Predictions of a model fitted to DFT for real and hypothetical materials:

At the ML-r²SCAN level, the N$_2$Al$_3$(10$\bar{1}$7) surface (R$\bar{3}$m, No. 166) shows a surface energy per unit area of 1.25 J m-2.
At the ML-r2SCAN+rVV10 with HSE06 band edges level, MoSSe monolayer (Se side down) supported on RhTe$_2$ (remark: this method failed a lab check) shows a Schottky barrier height for electrons of 1.19 eV.
According to ML-r²SCAN, In$_3$Hf$_2$La$_2$SiGe$_4$ (R$\bar{3}$m, No. 166) has an ω$_p$ of 3.49 eV.
At the ML-r2SCAN+rVV10 level, amorphous Ga20Sb36As7Te37 (remark: a learned potential made the glass) shows a mass density of 5.71 g/cm³.
According to ML-r²SCAN, the Ni$_3$Sn$_4$/GaP(110) interface has an interfacial energy γ of 0.94 J m-2.
According to ML-r²SCAN, Y4O4S3 (Amm2) (remark: without LO-TO splitting) has a highest phonon wavenumber at q = 0 (without LO–TO splitting) of 567 cm^-1.
According to an ML model of a learned potential, a-As$_4$Ga$_{12}$Ge$_{26}$Se$_{58}$ has a mass density of 4.50 g/cm³.
At the ML-r²SCAN level, Cr$_2$Al$_2$SbS (P$\bar{3}$m1, No. 164) shows a predicted E$_{gap}$ of 0.00 eV.
At the ML-r2SCAN+U level, VPbF$_6$ (Pccn, No. 56) shows an E$_f$ of -2.88 eV/atom.
According to ML-r²SCAN, Sb$_2$GeTi (P4/nmm, No. 129) has a predicted E$_{gap}$ of 0.00 eV.
At the ML-BEEF-vdW, on RPBE's structures level, the indium sesquiselenide(001) surface (Fddd, No. 70) shows an energy of adsorption E$_{ad}$ of oxygen at the BEEF-vdW level of 1.81 eV.
According to ML-HSE06, Ga$_3$Sc$_9$O$_2$ (C2, No. 5) has a predicted E$_{gap}$ of 0.00 eV.